According to ML-DFT-r2SCAN, Co₅Rh₇ (Cmmm) has a R at λ = 650 nm of 73 %.
According to ML-HSE06+SOC, an In₀.₀₆₂₅Al₀.₉₃₇₅Sb/In₀.₅₆₂₅Ga₀.₄₃₇₅As heterostructure, strained to InP (001) has a predicted band gap of the second layer of 0.59 eV.